Learned estimates of DFT results for known or invented materials (not simulated directly).

Q: What does ML-HSE06 with spin-orbit coupling where it matters give for AlO(OH) (space group Pnma)?
A: The average electron effective mass is 0.4 mₑ.

Q: What does ML-DFT-r2SCAN give for Co2B (space group P-62m)?
A: The estimated bandgap is 0.0 eV.

Q: What does ML-DFT-r2SCAN give for VMg2Al (space group F-43m)?
A: The formation energy is 0.0 eV atom⁻¹.

Task: estimate the ML-DFT-r2SCAN result for a ZrSi electrode on ZrO2, with 7 O/nm² at the interface (remark: a learned potential made the glass; this method failed a lab check).
Answer: effective metal work function 3.8 eV

Q: What does an ML model of a dielectric-dependent hybrid + spin-orbit coupling give for BaTiO3/Ba0.5Pb0.5TiO3 on BaTi0.25Ge0.75O3(001) (remark: this method failed a lab check)?
A: The VBO (first layer − the second layer) is -0.7 eV.

Task: estimate the ML-DFT-HSE06 result for CaAs (space group Immm).
Answer: estimated bandgap 0.1 eV

Q: What does ML-r2SCAN+rVV10 give for the (10-14) surface of LiLa2Sn5Te6 (space group R-3m)?
A: The surface energy per unit area is 0.5 J/m2.

Task: estimate the ML-r2SCAN+rVV10 result for HgGa2S4 (space group I-42m) (remark: without LO-TO splitting).
Answer: highest Γ-point phonon frequency 369 cm⁻¹